Task: estimate the ML-r²SCAN+rVV10 result for Rb3ClO4 (space group Imm2).
Answer: estimated spin-orbit-corrected direct band-gap energy 3.52 eV